compound	symmetry	system	theory	remark	(+/0) charge transition level above the VBM [eV]
scheelite LaNbO4	-	substitutional Hf impurity at the O site	ML-HSE06	further charges may be stable	4.2
Sr2Ge3O8	No. 12	Ge interstitial	ML-r2SCAN with HSE06 band edges	further charges may be stable	3.7
Sc2TcO5	No. 2	substitutional Ta impurity at the Tc site	ML-HSE06	further charges may be stable	1.1
FeSi4As4	No. 1	H interstitial	ML-DD-RSH-CAM	further charges may be stable	1.3
Sr2Zn2O2SeS	No. 156	substitutional La impurity at the Sr site	ML-HSE06	further charges may be stable	3.1
LiTaO3	R3c	Ce on Li's site	ML-HSE06	further charges may be stable	4.8
AlClF4	P21/c	Si on Al's site	ML-r2SCAN with HSE06 band edges	further charges may be stable	3.6
Li2ZnSnTe4	No. 121	antisite Sn on the Li sublattice	ML-HSE06	further charges may be stable	1.3
Zn2Ge2As3P	No. 5	substitutional Sb impurity at the Ge site	ML-HSE06	further charges may be stable	1.2
CuMnGaO3	No. 156	O monovacancy	ML-HSE06	further charges may be stable	0.4
ZnSiP2	No. 122	antisite Si on the P sublattice	ML-HSE06	further charges may be stable	0.2
NaMn3Bi3SbSe5	No. 62	substitutional F impurity at the Se site	ML-r2SCAN with HSE06 band edges	further charges may be stable	0.9